Note: every value here is a machine-learned estimate of the named method's result; none was calculated or measured. Some random noise has been added.

In the ML-DFT-r2SCAN description of a single zinc interstitial located at the SiGe(001)/YGa<sub>2</sub> boundary (remark: an idealized interface), the segregation energy (negative when the best interface site is more stable than a site inside the semiconductor) is about -1.0 eV.
The best-site segregation energy (interface minus semiconductor interior) obtained with ML-DFT-r2SCAN for the beryllium-on-Si substitution at the boundary between Si(001) and a film of Mg<sub>0.8</sub>Al<sub>0.2</sub>O<sub>1.1</sub> (remark: an idealized interface; a learned potential made the glass) is about -1.2 eV.
The ML-DFT-r2SCAN number for the interface segregation energy (referenced to the dopant inside the semiconductor, negative if the best interface site attracts it) of the La<sub>0.9</sub>Ga<sub>0.1</sub>O<sub>1.5</sub>/SiGe(001) heterointerface hosting magnesium at a site normally held by Si (remark: an idealized interface; a learned potential made the glass) is -0.6 eV.
Within ML-DFT-r2SCAN, the best-site segregation energy for aluminum substituting for Si placed at the Lu-on-Si(110) interface (remark: an idealized interface) comes to -1.4 eV.
Within ML-DFT-r2SCAN, the segregation energy (energy change on moving the dopant from inside the semiconductor to its most stable interface site) for one gold atom in an interstitial position at the interface of VRh (relaxed from COD 1523175) on Si(001) (remark: an idealized interface) comes to about -3.0 eV.
In this work, the bulk-to-interface segregation energy for a single nickel interstitial placed at the Sr (fcc)-on-Ge(001) interface (remark: an idealized interface) at the ML-DFT-r2SCAN level is -1.0 eV.
Applied to an interstitial zinc atom at the interface of Ni<sub>3</sub>Ge on Si(110) (remark: an idealized interface), ML-DFT-r2SCAN gives the segregation energy (dopant energy at the best interface site minus that inside the semiconductor) as -2.3 eV.
Estimated minimum segregation energy (interface minus semiconductor interior, at the most favourable site) for the IrSn (relaxed from COD 1522618)/Si(001) heterointerface hosting the N_Si substitutional defect (remark: an idealized interface) (ML-DFT-r2SCAN): about -1.03 eV.
We report the ML-DFT-r2SCAN solute segregation energy (energy with the dopant at its preferred interface site less that with it in the semiconductor) for the Tl/Si(001) interface with the N_Si substitutional defect (remark: an idealized interface) as -2.00 eV.
For the Be_Si substitutional defect at the Re/Si(111) interface (remark: an idealized interface), the interface segregation energy (lowest-energy interface site minus semiconductor bulk site) at the ML-DFT-r2SCAN level of theory is -1.98 eV.
At the ML-DFT-r2SCAN level, the best-site segregation energy for a substitutional nitrogen atom at the junction of NbC and Si(001) (remark: an idealized interface) is about -2.30 eV.
Note on the PdGe/Si(111) heterointerface hosting an extra copper atom between lattice sites (remark: an idealized interface): segregation energy with ML-DFT-r2SCAN is about -1.33 eV.
The entry for phosphorus occupying one Ge site at the YSi (CrB type)/Ge(001) interface (remark: an idealized interface) records the ML-DFT-r2SCAN dopant segregation energy as about -1.9 eV.
Note on substitutional phosphorus at the interface between Pt<sub>3</sub>Si and Ge(111) (remark: an idealized interface): segregation energy (final minus initial energy as the dopant leaves the semiconductor interior for the best interface site) with ML-DFT-r2SCAN is -1.2 eV.
Method: ML-DFT-r2SCAN; property: bulk-to-interface segregation energy; structure: beryllium on the Si sublattice at the interface of Si(001) with an overlayer of Nb<sub>2</sub>Se (relaxed from COD 2106860) (remark: an idealized interface); value: -2.09 eV.
Method: ML-DFT-r2SCAN; property: dopant segregation energy (positive if the dopant prefers the semiconductor interior to every interface site); structure: one scandium atom in an interstitial position at the interface that Si(111) forms with ScPt (remark: an idealized interface); value: -1.89 eV.
At the ML-DFT-r2SCAN level, the interface segregation energy for zinc substituting for Si at an interface site in the Al (fcc)/Si(001) stack (remark: an idealized interface) is -0.98 eV.
For substitutional arsenic in the interfacial region of NiGa (CsCl type)/Si(111) (remark: an idealized interface), ML-DFT-r2SCAN gives the minimum segregation energy (interface minus semiconductor interior, at the most favourable site) as -0.81 eV.
